ML-DFT (r2SCAN) gives the tetragonal YPd2Ga2(116) surface (I4/mmm) a fluorine adsorption energy calculated with the r²SCAN functional of -2.04 eV.
ML-r²SCAN+rVV10 predicts that the monoclinic Rb5Sn4(100) surface (C2/m) has a work function φ of 1.85 eV.